Surrogate-model predictions

monoclinic HfO2 (P21/c), Y occupying one Hf site as a nearest neighbour of an interstitial Cr atom by ML-estimated HSE06 (remark: shallow levels aren't counted) → (+2/+1) level measured from the valence band maximum 2.39 eV
silicon, nearest-neighbor pair of a Ni_i interstitial and interstitial N by ML-predicted HSE06 (remark: shallow levels aren't counted) → location of ε(0/-1) above the valence band edge 0.76 eV
monoclinic ZrO2, extra C atom between lattice sites adjacent to a single Y atom replacing Zr by surrogate HSE06 → complex binding energy for total charge -3 -0.2 eV
w-AlN, Be on Al's site next to interstitial Fe by surrogate HSE06 → pair binding energy at total charge +2 1.87 eV
SiC (P63mc), mobile interstitial Be with charge 0, 4H by ML-estimated r2SCAN → migration barrier 1.7 eV
θ-Al2O3, complex of the As-on-Al substitution and the K interstitial at nearest-neighbour separation by surrogate HSE06 → E_B (neutral) 1.83 eV
zinc-blende GaAs (F-43m), missing Ga atom next to an extra, interstitial F atom by ML-HSE06 → pair binding energy for a Fermi level at the valence band's top 1.27 eV